These calculated values have been blurred a little, so none is exact

| Compound | Symmetry | System | Functional | Remark | Result |
|---|---|---|---|---|---|
| molybdenite (MoS₂) | P6₃/mmc | Ti–Cl defect pair (Ti_Mo–Cl_S) | approximate HSE06 | - | binding energy (positive if they attract) (Fermi level at mid-gap) 2.02 eV |
| AlN | - | C–B defect pair (C_N–B_Al) | approximate HSE06 | - | binding energy (positive if they attract) (Fermi level at mid-gap) 0.78 eV |
| alpha-Al₂O₃ | R3̄c | Zn–Zn defect pair (Zn_Al–Zn_Al) | approximate HSE06 | - | binding energy (positive if they attract) (Fermi level at the conduction band's bottom) -0.25 eV |
| cubic Y₂O₃ | - | Ca–Al defect pair (Ca_Y–Al_Y) | approximate HSE06 | the host may rearrange around Al_Y–Ca_Y(+1) | binding energy (positive if they attract) (Al_Y(+2) + Ca_Y(-1) → Al_Y–Ca_Y(+1)) 0.43 eV |
| monoclinic InGaZnO₄ | P2/m | vacancy–W defect pair (V_Zn–W_In), alloy in an ordered configuration | approximate HSE06 | W_In(+3) may not be converged | binding energy (positive if they attract) (W_In(+3) + v_Zn(-1) → W_In–v_Zn(+2)) 1.63 eV |
| Si | - | C–Sb defect pair (Cᵢ–Sb_Si) | approximate HSE06 | - | binding energy (positive if they attract) (between neutral defects) 0.99 eV |
| GaN | - | O–In defect pair (O_N–In_Ga) | approximate HSE06 | - | binding energy (positive if they attract) (Fermi level at the valence band's top) 0.01 eV |
| rutile (TiO₂) | - | Mg–F defect pair (Mg_Ti–F_O) | approximate HSE06 | sensitive to the host's soft mode | binding energy (positive if they attract) (F_O(+1) + Mg_Ti(-2) → F_O–Mg_Ti(-1)) 0.14 eV |
| zinc-blende BN | - | H–H defect pair (Hᵢ–Hᵢ) | approximate HSE06 | - | binding energy (positive if they attract) (Fermi level at the valence band's top) -0.37 eV |
| rhombohedral LaAlO3 | R-3c | Sr on La's site next to a vacancy of O | approximate HSE06 | - | binding energy (positive if they attract) (Sr_La(-1) + v_O(0) → Sr_La–v_O(-1)) -0.56 eV |
| monoclinic HfO₂ | P2₁/c | Li–Ba defect pair (Liᵢ–Ba_Hf) | approximate HSE06 | the host may rearrange around Ba_Hf(0) | binding energy (positive if they attract) (between neutral defects) 4.93 eV |
| monoclinic ZrO₂ | P2₁/c | Si–Si defect pair (Si_Zr–Si_Zr) | approximate HSE06 | some electrons of Si_Zr–Si_Zr(-2) may be the host's own | binding energy (positive if they attract) (Si_Zr(-1) + Si_Zr(-1) → Si_Zr–Si_Zr(-2)) 1.04 eV |
| 4H-SiC | - | P–C defect pair (P_Si–C_Si) | approximate HSE06 | - | binding energy (positive if they attract) (Fermi level at the conduction band's bottom) 0.65 eV |
| ZnO | - | vacancy–Cu defect pair (V_O–Cu_Zn) | approximate HSE06 | - | binding energy (positive if they attract) (Cu_Zn(0) + v_O(+1) → Cu_Zn–v_O(+1)) 0.6 eV |
| GaAs | - | Si–B defect pair (Si_Ga–B_Ga) | approximate HSE06 | - | binding energy (positive if they attract) (B_Ga(0) + Si_Ga(+1) → B_Ga–Si_Ga(+1)) 0.04 eV |
| cubic diamond (C) | - | N–Mg defect pair (N_C–Mg_C) | approximate HSE06 | - | binding energy (positive if they attract) (between neutral defects) 5.03 eV |
| Ge | - | P–In defect pair (P_Ge–In_Ge) | approximate HSE06 | - | binding energy (positive if they attract) (between neutral defects) 1.66 eV |
| monoclinic ordered Hf₀.₅Zr₀.₅O₂ | Pc | W–Si defect pair (W_Hf–Si_Hf), alloy in an ordered configuration | approximate HSE06 | - | binding energy (positive if they attract) (Si_Hf(0) + W_Hf(-1) → Si_Hf–W_Hf(-1)) 0.7 eV |
| CuAu-I ordered InGaAs2 | P-4m2 | Si on Ga's site next to a vacancy of In, an ordered alloy | approximate HSE06 | Si_Ga–v_In can rearrange into a lower defect; v_In can rearrange into a lower defect | binding energy (positive if they attract) (between neutral defects) 0.89 eV |
| cubic In₂O₃ | - | Zn–Mg defect pair (Zn_In–Mg_In) | approximate HSE06 | - | binding energy (positive if they attract) (Fermi level at mid-gap) 0.9 eV |
| beta-Ga₂O₃ | C2/m | vacancy–Ca defect pair (V_O–Ca_Ga) | approximate HSE06 | - | binding energy (positive if they attract) (Fermi level at the conduction band's bottom) 0.42 eV |
| alpha-quartz SiO2 | P3221 | As on Si's site next to Sn on Si's site | approximate HSE06 | - | binding energy (positive if they attract) (As_Si(+1) + Sn_Si(0) → As_Si–Sn_Si(+1)) -0.27 eV |
| fluorite CaF₂ | - | vacancy–Na defect pair (V_F–Na_Ca) | approximate HSE06 | - | binding energy (positive if they attract) (between neutral defects) 7.22 eV |
| beta-Si3N4 | P63/m | Ge on Si's site next to interstitial H | approximate HSE06 | some electrons of Ge_Si–H_i(-3) may be the host's own | binding energy (positive if they attract) (Ge_Si(-2) + H_i(-1) → Ge_Si–H_i(-3)) -0.81 eV |